Estimates from a network trained on simulations (not first-principles results).

Within ML-r2SCAN with HSE06's shift, melt-quenched amorphous Si0.81Te0.19O1.06N0.62 (remark: a learned potential made the glass; this method failed a lab check) is found to have an estimated Tauc gap of 3.6 eV.